Estimates from a network trained on simulations for known or invented materials.

With ML-r2SCAN+rVV10 with HSE06 band edges, we obtain for the interface between CoAl(110) and SnO2(110) an n-type SBH of -0.31 eV.

With ML-r²SCAN, we obtain for CaZnSn2N4 [Pmn21] a shear modulus G of 45.0 GPa.

With ML-r2SCAN with HSE06 band edges, we obtain for a Zr3Ga2/InGaP2(001) Schottky contact (remark: this method failed a lab check) an n-type SBH of 0.75 eV.

Calculations on an isolated Pt solute atom in fcc zinc with ML-r²SCAN yield a solution energy E_sol (elemental solute reference) of -1.16 eV.

With ML-r2SCAN+rVV10, we obtain for a Ta(100) [Im-3m]/Bi2O2Te(101) [I4/mmm] junction (remark: this method failed a lab check) a work of separation W_sep of 2.80 J m⁻².

Calculations on La–Sc–Ga–O glass (18.4 at.% La, 14.8 at.% Sc, 6.8 at.% Ga and 60 at.% O) with ML-r²SCAN (remark: a learned potential made the glass) yield a formation energy of -3.30 eV atom⁻¹.

With ML-r²SCAN, we obtain for BeV8Os5Pd2 (11-20) [R-3c] a surface formation energy of 2.82 J m⁻².

Calculations on Cmc21 Si2N2O(110) on Fm-3m MgSe(100) with ML-r2SCAN+rVV10 with HSE06 band edges yield an E_v(Si2N2O) - E_v(MgSe) of -1.57 eV.

Calculations on non-crystalline HfCoTaB (atomic ratio Hf:Co:Ta:B = 46:19:5:30) with ML-r²SCAN (remark: a learned potential made the glass) yield a density (d) of 12.28 g/cm^3.

Calculations on Ca8Ta4Al3Si2C2 [Cmm2] with ML-r²SCAN yield a predicted VBM–CBM gap of 0.00 eV.

Calculations on a TiNi/H-terminated diamond(110) Schottky contact with ML-r2SCAN with HSE06 band edges (remark: this method failed a lab check) yield an n-type SBH of 4.76 eV.

Calculations on Mg5W4Re2O24 [P-1] with ML-r²SCAN yield a formation energy from the elements of -2.40 eV atom⁻¹.

Calculations on the interface between Ni(001) and CoSi(001) with ML-r2SCAN+rVV10 (remark: this method failed a lab check) yield a work of separation W_sep of 4.30 J m⁻².

Calculations on Ni4Ta2MoO12 [C2/m] (temperature: 300) with ML-r²SCAN yield a κ_L (avg., isotopically pure, 300 K, r2SCAN-BTE) of 6.0 W m-1 K-1.

With ML-r²SCAN, we obtain for Ho2ZrAl3Ni2Pt [Pm-3m] (remark: 4f levels left out) a predicted VBM–CBM gap of 0.00 eV.

Calculations on the interface between Cr(110) and Co-terminated CoSi(111) with ML-r2SCAN+rVV10 (remark: this method failed a lab check) yield a work of separation W_sep of 4.06 J m⁻².

With ML-HSE06, we obtain for CuHfMoS4 [Imma] a predicted VBM–CBM gap of 0.58 eV.

Calculations on RhHf3Se6 [R-3] with ML-r²SCAN yield a shear modulus G of 38.8 GPa.

Calculations on an In0.3125Al0.6875N/Mg0.3125Zn0.6875O heterostructure grown on GaN(0001) with ML-HSE06 + spin-orbit coupling (remark: this method failed a lab check) yield an E_v(In0.3125Al0.6875N) - E_v(Mg0.3125Zn0.6875O) of 0.17 eV.

Calculations on a Nb3Rh/GaP(001) Schottky contact with ML-r2SCAN with HSE06 band edges (remark: this method failed a lab check) yield an n-type SBH of 1.09 eV.

With ML-r2SCAN+rVV10, we obtain for an isolated Ga solute atom in tin [R-3m] a solution energy E_sol (elemental solute reference) of 0.39 eV.

Calculations on the neutral N vacancy (VN) in CeHf2N4 [Pnma] (μ_N at the N-rich limit) with ML-r²SCAN yield a formation enthalpy of 1.50 eV.

Calculations on the Se self-interstitial (Se_i) in K3BSe3 [P4/mmm] with ML-r2SCAN with HSE06 band edges (remark: further charges may be stable) yield a (0/-) level relative to the valence band maximum of 1.83 eV.

Calculations on CsCaScO3 [P213] (temperature: 300) with ML-r2SCAN+rVV10 yield a κ_L (avg., isotopically pure, 300 K, r2SCAN-BTE) of 2.71 W m-1 K-1.

Calculations on largely disordered Ru3Pb on amorphous Al2O3 with ML-r²SCAN (remark: a learned potential made the glass; this method failed a lab check) yield a Φ_m,eff of 4.47 eV.

With ML-r2SCAN+rVV10, we obtain for Mg2HgS3 [Fdd2] (temperature: 300) a κ_L (avg., isotopically pure, 300 K, r2SCAN-BTE) of 1.63 W m-1 K-1.

Calculations on amorphous Si27Te73 with ML-r2SCAN+D3 (remark: a learned potential made the glass) yield a predicted E_g excluding tail states of 1.29 eV.

With ML-HSE06, we obtain for SrCo2B2 [I4/mmm] a predicted VBM–CBM gap of 0.00 eV.

Calculations on Al4CuNiGe4Ru6 [Pmmm] with ML-r²SCAN yield a plasma energy of 4.13 eV.

Calculations on the neutral Zn vacancy (VZn) in PrZn5 [P6/mmm] (μ_Zn at the Zn-rich limit) with ML-r²SCAN yield a formation enthalpy of 0.83 eV.

With ML-r2SCAN+rVV10, we obtain for 1L BiOBr on a Ru(0001) electrode an unrelaxed interfacial cleavage energy of 0.61 J m⁻².

Calculations on CaPtSiO5 [P-1] with ML-HSE06 yield a predicted VBM–CBM gap of 2.45 eV.